Estimates, from a fitted model

# ML-estimated hardness [gigapascals]; ML-estimated fusion temperature [K]
Mg$_{0.56}$Co$_{0.14}$Al$_{0.15}$Li$_{0.15}$B$_{2}$ is 17, 1832
NaGaGe is 2.7, 841
Gd$_{3}$Sn$_{4}$Se$_{4}$ is 2.3, 1436
GdMn$_{2}$Al$_{2}$ is 5.0, 1505
KHo$_{2}$Br$_{7}$ is 0.56, 940
Al(VO)2 is 8, 2033
Na$_{3}$Y$_{3}$Si$_{7}$O$_{20}$ is 7.5, 1662
Ru2B (I4/mcm) is 11, 1953